These calculated values have been blurred a little, so none is exact

compound & space group & system & method & remark & result \\
\hline
GaN & - & S(i)(0), wurtzite & approximate r2SCAN & - & migration barrier (within the (0 0 1) plane) 1.24 eV \\
Sc2O3 & Ia-3 & Cu_i with charge +1, bixbyite & approximate HSE06 & - & migration energy (in all three dimensions) 0.24 eV \\
GeO2 & P3121 & C migration by the interstitial mechanism, α-quartz, charge 0 & approximate r2SCAN & - & rate-limiting migration barrier (along [0 0 1]) 2.25 eV \\
MgO & Fm-3m & N_O + V_O complex, q = +1, rock-salt & approximate r2SCAN & - & diffusion barrier (in all three dimensions) 2.6 eV \\
GaP & F-43m & migration of interstitial He, zinc-blende, charge 0 & approximate r2SCAN & - & kinetic barrier to long-range diffusion (in all three dimensions) 1.27 eV \\
SiGe, ordered as zinc blende (the real alloy is random) & - & 0 state of Fe interstitial, unpaired electrons: 2 & approximate r2SCAN & The search reached its limit of time before it had tried every likely hop, so a lower path is likelier than usual & migration barrier (in all three dimensions) 0.77 eV \\
AlAs & F-43m & vacancy-assisted P on As sites (with V_As) in charge state -1, zinc-blende & approximate r2SCAN & - & migration enthalpy (in all three dimensions) 3 eV \\
HfO2 & - & Ca on interstitial sites [+2], monoclinic & approximate HSE06 & - & rate-limiting migration barrier (within the (-1 0 2) plane) 2.72 eV \\